Surrogate-model predictions

cuprite (Cu2O), Li on the Cu site neighboring an O vacancy by surrogate HSE06 -> binding energy of the complex (energy cost of separating the pair) for neutral pair from neutral constituents -0.27 eV
zinc-blende GaP (F-43m), Ca on Ga's site next to Zn on Ga's site by surrogate HSE06 -> binding energy of the complex (energy cost of separating the pair) for (Ca(Ga)–Zn(Ga))′′ from Ca(Ga)′ + Zn(Ga)′ -0.34 eV
AlN, Hf on the Al site neighboring Se on the N site by ML-HSE06 -> binding energy of the complex (energy cost of separating the pair) for (Hf(Al)–Se(N))^{••} from Hf(Al)^{•} + Se(N)^{•} -0.67 eV
cubic BAs (F-43m), C on the B site neighboring N on the As site by ML-estimated HSE06 -> binding energy of the complex (energy cost of separating the pair) for Fermi energy at the conduction band edge 1.53 eV